Crystal	Space group	System	Theory	Remark	Result
In0.1875Al0.125Ga0.6875As/Si0.125Ge0.84375Sn0.03125 grown on GaAs(110)	-	-	ML-HSE06 + SOC	this method failed a lab check	VBO (first layer relative to the second layer) -0.52 eV
Mn6C	Cmcm, orthorhombic	migration of the manganese interstitial, path: the easiest	ML-r2SCAN on a learned potential's paths	-	activation barrier for hopping 0.68 eV
Pnma GeSe(100) covered by I4/mmm K2HgO2(110)	-	-	ML-r2SCAN+rVV10 with HSE06 band edges	-	VBO (film relative to the substrate) -1.89 eV
Rb2CdGeS4	Cc	Ge vacancy	ML-HSE	further charges may be stable	E(1+/0) - E_VBM 1.35 eV